# Neural-network predictions for real and hypothetical materials

SrBeGePtS3O3 (space group Fm-3m) / ML-r2SCAN+U / effective mass of holes: 1.5 m_0
Na2Nb5N8 (space group #10), (001)-oriented surface / ML-RPBE / RPBE-calculated hydrogen adsorption energy ΔE_H*: -0.3 eV